Estimated by a model fitted to DFT

Q: What does ML-predicted r2SCAN+rVV10 give for a film of NdMg2(100) [Fd-3m] on PbTiO3(100) [Pm-3m] (remark: this method failed a lab check: work of separation)?
A: The work of separation W_sep is 2.3 J/m^2.

Q: What does ML-predicted r2SCAN+rVV10 give for Pm-3m NbO(100) on I4mm Pb2ZrTiO6(110) [perovskite (100)] (remark: this method failed a lab check: work of separation)?
A: The work of separation W_sep is 3.65 J/m^2.

Q: What does ML-predicted r2SCAN+rVV10 give for a film of Hf3Ge2(111) [P4/mbm] on Sm2O2S(01-11) [P-3m1] (remark: this method failed a lab check: work of separation)?
A: The work of separation W_sep is 1.85 J/m^2.

Q: What does ML-predicted r2SCAN+rVV10 give for a film of Nb(111) [Im-3m] on CuS2(100) [Pa-3]?
A: The work of separation W_sep is 5.06 J/m^2.

Q: What does ML-predicted r2SCAN+rVV10 give for a film of Bi2Ir2O7(110) [Fd-3m] on Ni3S2(01-12) [R32]?
A: The work of separation W_sep is 2.39 J/m^2.

Q: What does ML-predicted r2SCAN+rVV10 give for a film of Os(0001) [P63/mmc] on YbIn(100) [Pm-3m]?
A: The work of separation W_sep is 3.17 J/m^2.

Task: estimate the ML-predicted r2SCAN+rVV10 result for a film of Cr3C2(001) [Pnma] on LiH(100) [Fm-3m] (remark: this method failed a lab check: work of separation).
Answer: work of separation W_sep 1.98 J/m^2

Q: What does ML-predicted r2SCAN+rVV10 give for a film of Pd7Se2(001) [P21/c] on TaS2(0001) [P63/mmc]?
A: The work of separation W_sep is 1.28 J/m^2.

Task: estimate the ML-predicted r2SCAN+rVV10 result for a film of SrUO4(01-12) [R-3m] on Ta3N5(001) [Cmcm].
Answer: work of separation W_sep 1.54 J/m^2

Q: What does ML-predicted r2SCAN+rVV10 give for a film of Mo2GaC(0001) [P63/mmc] on Zr5Si3(10-10) [P63/mcm]?
A: The work of separation W_sep is 5.01 J/m^2.

Task: estimate the ML-predicted r2SCAN+rVV10 result for a film of Ta(110) [Im-3m] on IrSi(010) [Pnma].
Answer: work of separation W_sep 4.94 J/m^2

Q: What does ML-predicted r2SCAN+rVV10 give for a film of SnF4(001) [I4/mmm] on PbTiO3(100) [P4mm]?
A: The work of separation W_sep is 0.71 J/m^2.